Approximate values: calculated results with some random noise added.

At the approximate HSE06 + SOC level, the hole barrier from the first layer into the second for Al0.3125In0.6875Sb/Al0.5In0.5Sb, (110) orientation, at the in-plane lattice constant of In0.5Al0.5Sb is 0.0 eV.
Q: What is the approximate HSE06 + SOC hole barrier from the first layer into the second for Ge0.15625Si0.84375/Ge0.84375Si0.15625, (001) orientation, at the in-plane lattice constant of Si0.75Ge0.25? A: about -0.5 eV.
The hole barrier from the first layer into the second for β-Ga2O3/β-AlGa0.5In0.5O3, (−201) orientation, at the in-plane lattice constant of β-AlIn0.5Ga0.5O3 (remark: this method failed a lab check: barrier for holes), according to approximate dielectric-dependent hybrid + SOC, is -0.06 eV.
Approximate HSE06 + SOC hole barrier from the first layer into the second for AlAs0.5625Sb0.4375/In0.625Ga0.375As on InP(110): -0.12 eV.
The entry for In0.3125Al0.0625Ga0.625As0.625P0.375/GaAs0.1875P0.625Sb0.1875, (001) orientation, at the in-plane lattice constant of GaAs records the approximate HSE06 + SOC hole barrier from the first layer into the second as -0.2 eV.
Approximate HSE06 + SOC predicts the hole barrier from the first layer into the second for Zn0.875Mg0.125S0.3125Se0.6875/ZnS0.1875Se0.5625Te0.25 on GaAs(001) to be -0.6 eV.
For AlSb/Ga0.9375Al0.0625Sb, (001) orientation, at the in-plane lattice constant of GaSb, the hole barrier from the first layer into the second at the approximate HSE06 + SOC level of theory is about -0.36 eV.
If you need the hole barrier from the first layer into the second for Al0.5625Ga0.4375P/Al0.6875Ga0.3125P on GaP(001), approximate HSE06 + SOC gives -0.2 eV.
For the hole barrier from the first layer into the second of Zn0.4375Hg0.5625S/ZnSe0.5625S0.4375, (110) orientation, at the in-plane lattice constant of GaAs, approximate HSE06 + SOC yields 0.03 eV.
What does approximate dielectric-dependent hybrid + SOC give for the hole barrier from the first layer into the second of KNb0.75Ta0.25O3/LaScO3, (001) orientation, at the in-plane lattice constant of NdScO3? 0.00 eV.
